compound; symmetry; case; theory; ionization energy [eV]
Nb2NaYO7 (100); No. 123; -; ML-r²SCAN; 6.02
AsTeBr (11-20); No. 156; -; ML-r²SCAN+rVV10; 5.61
TiHf2YN5 (131); No. 63; -; ML-r²SCAN; 4.16
CaBa4P4 (001); No. 64; -; ML-r²SCAN; 2.01
Cu2MgSiS4; P-42m; (001) surface; ML-r²SCAN; 5.03
BiZnRb (11-22); No. 187; -; ML-RPBE; 3.43
MgK2GeTe4 (001); No. 15; -; ML-r²SCAN+rVV10; 4.84
Be2GeSiN4 (110); No. 20; -; ML-r²SCAN; 6.17